Machine-learning estimates, not calculations

| Formula | Functional | Remark | Work of separation [J/m²] |
|---|---|---|---|
| TiAl (101)/Sr2TiO4 (001) | ML-estimated r²SCAN+rVV10 | this method failed a lab check: a work of adhesion's change between two substrates | 1.26 |
| Tc (0001) on Ni (111) | ML-estimated r²SCAN+rVV10 | - | 4.8 |
| P42/mnm RuO2(110) on I41md TaP(101) | ML-estimated r²SCAN+rVV10 | - | 2.75 |
| ScB2 (0001) on YPt3 (110) | ML-estimated r²SCAN+rVV10 | - | 5.04 |
| AgMg (110)/AlF3 (10−10) | ML-estimated r²SCAN+rVV10 | this method failed a lab check: a work of adhesion's change between two substrates | 1 |
| ThSe (100) on MoB (001) | ML-estimated r²SCAN+rVV10 | - | 2.56 |
| Sn (100) on Mg3Sb2 (10-11) | ML-estimated r²SCAN+rVV10 | this method failed a lab check: work of separation | 0.63 |
| Zr3Te (100) on SrZnF4 (001) | ML-estimated r²SCAN+rVV10 | this method failed a lab check: work of separation | 1.68 |